Machine-learning estimates, not calculations

Crystal, System, Functional, Binding energy for (Be_Si–Na_i) (q = -1) formed from Be_Si (q = -2) + Na_i (q = +1) (isolated defects minus complex) [eV]
4H-silicon carbide, beryllium–sodium complex (Be_Si–Na_i), ML-estimated HSE, 1.7